ML-r2SCAN+rVV10 shifted to the HSE06 gap gives Te2O3F2 (P-1) a V_d of 27.4.
ML-r2SCAN+rVV10 shifted to the HSE06 gap predicts that Sr2CaF6 (strontium calcium fluoride) (No. 151) has a V_d of 108.
ML-r2SCAN shifted to the HSE06 gap predicts that RbSr2ClO6 (Fm-3m) has a V_d of 55.3.
ML-r2SCAN shifted to the HSE06 gap gives Sc3BiB4O12 (No. 5) a V_d of 38.1.
ML-r2SCAN shifted to the HSE06 gap predicts that Na2SbAsO6 (Imma) has a V_d of 31.8.
ML-r2SCAN shifted to the HSE06 gap predicts that Ag3NaBe2F8 (silver sodium beryllium fluoride) (No. 164) has a V_d of 60.3.
ML-r2SCAN+rVV10 shifted to the HSE06 gap gives C17H17BrN2 (P-1) a V_d of 20.5.
ML-r2SCAN shifted to the HSE06 gap predicts that KCaAlF6 (potassium calcium aluminum fluoride) (No. 74) has a V_d of 120.